This document contains no calculations or measurements, only machine-learned estimates of what each named method would give. Some random noise has been added.

In estimated HSE06, the cumulative binding energy associated with a cluster of one P and one In substituted next to a vacancy in elemental silicon (Si) (remark: all defects neutral) is about 3.8 eV.
The estimated HSE06 result for the association energy for neutral defects (positive if bound) of a defect pair of O at an interstitial site and Ta substituting for Si (Oᵢ–Ta_{Si}) in zinc-blende SiGe (an ordered alloy) is about 1.9 eV.
In this work, the pairing energy (neutral defects, > 0 is attractive) for the phosphorus–lanthanum complex (P_Si–La_Ge) in zinc-blende Si0.5Ge0.5 (F-43m, No. 216, chemically ordered alloy) at the estimated HSE06 level is 2.07 eV.
With the estimated HSE06 functional, the binding energy (positive if they attract) (between neutral defects) for the indium-niobium pair (In(Ge)–Nb(Si)) in zinc-blende GeSi (F-43m, atomically ordered alloy) works out to 0.7 eV.
Estimated HSE06 | the Hf interstitial added to a complex of one vacancy and two Se on adjoining lattice sites in α-Ge (remark: all defects neutral) | interstitial trapping energy | 2.74 eV
At the estimated HSE06 level, the trap binding energy (last interstitial only, all species neutral, positive if trapped) for the complex formed when the Al_i defect joins a vacancy decorated with one Te on adjacent substitutional sites in Si-I is 5.6 eV.
Our estimated HSE06 estimate of the total binding energy for a single NBe2V defect in diamond cubic Si (remark: all defects neutral) is 5.2 eV.
If you need the binding energy (neutral pair from neutral constituents, energy released on pairing) for Au on Ge's site next to interstitial B in diamond-cubic Ge (Fd-3m), estimated HSE06 gives about 2.0 eV.
The entry for the cobalt–niobium complex (Co_Si–Nb_Si) in zinc-blende Si0.5Ge0.5 (compositionally ordered alloy) records the estimated HSE06 binding energy (positive if they attract) (between neutral defects) as 1.48 eV.
Estimated HSE06 | an interstitial ruthenium atom adjacent to a ruthenium-for-germanium substitution in zinc-blende Si0.5Ge0.5 (long-range-ordered alloy) | binding energy (positive if they attract) (between neutral defects) | 1.6 eV
At the estimated HSE06 level, the total cluster binding energy for the vacancy-dopant cluster TeN3V in α-Ge (remark: all defects neutral) is 8.3 eV.
